Machine-learning estimates, not calculations

We ran surrogate HSE06 on Ga on O's site next to Ge on Zr's site in monoclinic ZrO2 (P21/c) (remark: shallow levels aren't counted) and found that its thermodynamic +5/+3 level above the valence band is 1.74 eV. When the Sr-on-Si substitution and the V_O defect side by side in α-quartz SiO2 (P3221) is calculated with ML-predicted HSE06 (remark: shallow levels aren't counted), the transition level above valence band (+1/0) is 2.28 eV. When Be at a site normally held by In and a single Zn atom replacing In side by side in bixbyite In2O3 (Ia-3) is calculated with ML-HSE06 (remark: shallow levels aren't counted), the transition level above valence band (+1/0) is 0.89 eV. We ran ML-estimated HSE06 on Na substituting for Hf paired with one Zr atom in place of a host Hf atom at nearest-neighbour distance in monoclinic HfO2 (P21/c) (remark: shallow levels aren't counted) and found that its -1/-3 thermodynamic level (from VBM) is 1.63 eV. We ran ML-estimated HSE06 on interstitial vanadium (V, which isn't a vacancy) next to interstitial vanadium (V, which isn't a vacancy) in alpha-Al2O3 (R-3c) (remark: shallow levels aren't counted) and found that its transition level above valence band (+4/+3) is 3.2 eV. When the nearest-neighbour pair of C on the Y sublattice and interstitial K in bixbyite Y2O3 is calculated with ML-predicted HSE06 (remark: shallow levels aren't counted), the ε(+4/+3) − E_V is 0.07 eV. When Re at a site normally held by C next to one Be atom in place of a host Si atom in zinc-blende SiC is calculated with estimated HSE06 (remark: shallow levels aren't counted), the energy of the +1/0 transition above the valence band top is 1.7 eV. When an extra, interstitial Cl atom beside Zn substituting for Si in silicon is calculated with surrogate HSE06 (remark: shallow levels aren't counted), the thermodynamic charge transition level (+1/0) from the valence band is 0.2 eV. We ran ML-HSE06 on Li at an interstitial site with a single As atom replacing Ga as its nearest neighbour in zinc-blende GaAs (remark: shallow levels aren't counted) and found that its transition level above valence band (+3/+2) is 0.08 eV. When the 1NN complex of one Ca atom in place of a host Hf atom with Si on the O sublattice in HfZrO4 (Pc) (an ordered alloy) is calculated with ML-estimated HSE06 (remark: shallow levels aren't counted), the transition level above valence band (+2/0) is 3.18 eV. We ran ML-predicted HSE06 on palladium on the carbon site paired with substitutional sulfur on the carbon sublattice in diamond (remark: shallow levels aren't counted) and found that its thermodynamic charge transition level (0/-1) from the valence band is 4.18 eV. We ran surrogate DFT-HSE06 on Al on Ga's site next to interstitial vanadium (V, which isn't a vacancy) in wurtzite GaN (P63mc) (remark: shallow levels aren't counted) and found that its E(+1/0) - E_VBM is 2.91 eV. When C replacing an O atom beside As at an O site in rutile GeO2 is calculated with ML-estimated HSE06 (remark: shallow levels aren't counted), the thermodynamic charge transition level (+5/+3) from the valence band is 1.03 eV. We ran ML-predicted HSE06 on the Te_O-Zr_Ga pair in monoclinic Ga2O3 (remark: shallow levels aren't counted) and found that its +3/+1 charge-state transition energy above the VBM is 1.32 eV.